Please note that all values here are machine-learned estimates of the indicated method's results, not actual calculations or measurements. Some random noise has been added.

With the ML-HSE06 functional, the binding energy of the complex (neutral defects, > 0 is attractive) for Si<sub>In</sub>–Na<sub>i</sub> in InP works out to about 0.4 eV.
Within ML-HSE06, the pairing energy (neutral defects, > 0 is attractive) for Be on B's site next to Ge on B's site in h-BN (P63/mmc) comes to 4.63 eV.
When silicon substituting for Mo next to substitutional tellurium on the Se site in MoSe$_{2}$ monolayer is treated with ML-HSE06, the binding energy (separated minus paired, all defects neutral) is 0.61 eV.
Modelling Au on Ge's site next to Sc on Si's site in zinc-blende SiGe (F-43m, an ordered alloy) with ML-HSE06, one finds that the complex binding energy (> 0 is attractive) for neutral defects is 1.52 eV.
The ML-HSE06 data give the incremental interstitial binding energy for one silver atom in an interstitial position held at the dopant-decorated vacancy P4V in diamond cubic Si (#227) (remark: all defects neutral) as 4.1 eV.
The ML-r²SCAN data give the segregation energy per dopant atom for an interface between EuSi$_{2}$ and Si (001) containing one zinc atom in an interstitial position (remark: an idealized interface) as -2.0 eV.
The short answer is that the ML-r²SCAN interface segregation energy (referenced to the dopant inside the semiconductor, negative if the best interface site attracts it) for one indium atom in place of a host Si atom sitting between the Y film and the SiGe (001) surface (remark: an idealized interface) is -1.3 eV.
Based on ML-r²SCAN, the segregation energy (negative when the best interface site is more stable than a site inside the semiconductor) for an interface between Al$_{2}$Hf$_{2}$O$_{7}$ and Si (001) containing an interstitial aluminum atom (remark: an idealized interface; a learned potential made the glass) is estimated at -3.2 eV.
ML-r²SCAN puts the interfacial dopant segregation energy for an extra ruthenium atom between lattice sites located at the Si (111)/Pb (fcc) boundary (remark: an idealized interface) at -1.2 eV.
With exchange and correlation described by ML-r2SCAN+rVV10, the interfacial work of separation for an interface holding 8.7 atoms/nm² of fluorine between Pb (001) and Sn-ended Zr$_{2}$SnC (0001) (211 MAX structure) (remark: this method has passed no lab check, and failed one on pairs that react) is 0.75 J m⁻².
